VRuCo (space group P63/mmc) / ML-r²SCAN / product of electrical resistivity ρ and carrier mean free path λ: 13.4 ×10⁻¹⁶ Ω m²
ScNb6Cd3Se15 (space group C2/m) / ML-r²SCAN / spectral reflectance R(λ) at 450 nm: 32.8 %
ZnFeTa4O12 (space group Cmmm) / ML-r²SCAN+U / energy separation to the next valence band of the same spin: 1.130 eV
K3MoO3F3 (space group R3) / ML-r²SCAN / effective mass of electrons in the (001) plane: 3.5 m_0
Y6GeTe2S3 (space group C2/m) / ML-r²SCAN / Debye velocity: 3.32 km/s
C7H7BrSe (space group Pna21) / ML-r²SCAN+rVV10 shifted to the HSE06 gap / optical constant n at 589 nm: 1.95
BaAuTi2Si (space group I4mm) / ML-r²SCAN / Poisson coefficient: 0.283
Sb2Se3(101)/GeSb2Te4(0001) interface / ML-r²SCAN+rVV10 with HSE06 band edges / CBM of Sb2Se3 relative to GeSb2Te4: 0.06 eV
LaBi3Ni4O12 (space group P1) / ML-r²SCAN / cell volume per atom: 11.8 Å³/atom
CoInCrO4 (space group P4122), at 300 kelvin / ML-r²SCAN+U / volumetric heat capacity at constant volume: 2.78 MJ/(m³ K)
BaCaMg2F8 (space group I-4) / ML-r²SCAN / energy separation ΔE to the next valence band: 0.003 eV
Y7Mn7Al3CoSn35 (space group C2/m) / ML-r²SCAN / mean imaginary part of the interband dielectric function from 800 to 2500 nm: 55.7